ML estimates for known or invented materials (not calculations):

ML-HSE06 predicts that CaC2O5 (C2/c) (remark: without LO-TO splitting) has a highest optical phonon frequency at Γ of 1720 1/cm.